{"compound": "Au3Ir2", "space_group": "Pmmn", "method": "ML-r²SCAN", "plasma energy ħω_p [eV]": 4.53}
{"compound": "B4SbAs3", "space_group": "P21/m", "system": "(001) surface", "method": "ML-r²SCAN+rVV10", "specific surface energy [J/m2]": 1.02}
{"compound": "glassy Al13Sb19Te68 (at.%)", "method": "ML-r²SCAN with HSE06's shift", "remark": "a learned potential made the glass; this method failed a lab check", "predicted Tauc gap [eV]": 0.77}
{"compound": "Nb3Mg6Ca2N7", "space_group": "P-3m1", "system": "(10-12) facet", "method": "ML-r²SCAN", "specific surface energy [J/m2]": 1.05}